- ZnSr2O2Cl (No. 166), at T = 300 K: ML-r2SCAN constant-volume volumetric heat capacity ρc_v 1.76 MJ/(m³ K)
- BaZrSeO6 (P312), at 300 K: ML-r2SCAN constant-volume volumetric heat capacity ρc_v 2.06 MJ/(m³ K)
- CsCuF3 (I4/mcm), at 300 K: ML-r2SCAN constant-volume volumetric heat capacity ρc_v 2.32 MJ/(m³ K)
- AlLaTeO6 (No. 163), at T = 300 K: ML-r2SCAN constant-volume volumetric heat capacity ρc_v 2.28 MJ/(m³ K)
- Fe3K2CsO6 (No. 71), at T = 300 K: ML-r2SCAN+U constant-volume volumetric heat capacity ρc_v 2.06 MJ/(m³ K)
- BiInSeS2 (P21/m), at 300 K: ML-r2SCAN+rVV10 constant-volume volumetric heat capacity ρc_v 1.51 MJ/(m³ K)
- TiZnMgO4 (No. 91), at T = 300 K: ML-r2SCAN constant-volume volumetric heat capacity ρc_v 2.93 MJ/(m³ K)
- CaTiC2O6 (No. 148), at T = 300 K: ML-r2SCAN+U constant-volume volumetric heat capacity ρc_v 2.28 MJ/(m³ K)
- MnBe6S8 (No. 225), at T = 300 K: ML-r2SCAN constant-volume volumetric heat capacity ρc_v 2.18 MJ/(m³ K)
- BaMn2As2O8 (No. 1), at T = 300 K: ML-r2SCAN+U constant-volume volumetric heat capacity ρc_v 2.23 MJ/(m³ K)
- Ti2CdO5 (No. 63), at T = 300 K: ML-r2SCAN constant-volume volumetric heat capacity ρc_v 2.41 MJ/(m³ K)
- Si4ON5H (No. 8), at T = 300 K: ML-r2SCAN constant-volume volumetric heat capacity ρc_v 2.01 MJ/(m³ K)
- SrHAsO4·H2O (No. 61), at T = 300 K: ML-r2SCAN constant-volume volumetric heat capacity ρc_v 2.13 MJ/(m³ K)
- Y2CoO5 (C2/c), at 300 K: ML-r2SCAN+U constant-volume volumetric heat capacity ρc_v 2.48 MJ/(m³ K)
- GaNi18O38 (No. 148), at T = 300 K: ML-r2SCAN constant-volume volumetric heat capacity ρc_v 2.75 MJ/(m³ K)
- PtGeAs (C2), at 300 K: ML-r2SCAN constant-volume volumetric heat capacity ρc_v 2.07 MJ/(m³ K)